Y3Pd3Al2 in Cmcm was studied in ML-DFT-r2SCAN, where its interband ε2 (1 eV) equals 40.8. Tm4InSi9Ni6Rh in P6/mmm was studied in ML-DFT-r2SCAN, where its interband ε2 (1 eV) equals 25.6. Within ML-DFT-r2SCAN, ZrTi5Cr4Pt4 in P3 is found to have an interband ε2 (1 eV) of 43.9. Sr4Hf3TaIrPt3 in R-3m was studied in ML-DFT-r2SCAN, where its interband ε2 (1 eV) equals 21.3.